Estimates, from a fitted model

# ML-estimated Debye temperature θ_D [kelvins]; ML-estimated modulus of elasticity [GPa]
ScHfW 220 119
Ir0.9Bi0.084Sb0.756Se 290 189
PtBi₃ intermetallic 140 58
Co₂NdSn intermetallic 290 119
Nd₃Os₄Ge₄ (neodymium osmium germanide) 260 154
MoIr₄ intermetallic 410 508
Mo₂.₄Pt₀.₆ intermetallic [Immm, No. 71] 360 271
CsFeI3 110 16.2
Sr₀.₀₆Eu₀.₉₄F₂ (strontium europium fluoride) 300 81
LiYb₂Rh₂ intermetallic 200 71
PrB2CIr2 350 204
Zn₄Ge₃Se₁₀ 230 56
Cu₀.₀₂₂₅Ag₀.₀₀₇₅TaS₂ (copper silver tantalum sulfide) 240 84
Ge₄Nb₃S₄ 410 173
SrGa0.79Al0.21Ge 270 83
TaSe₁.₄₄Te₀.₅₆ 170 64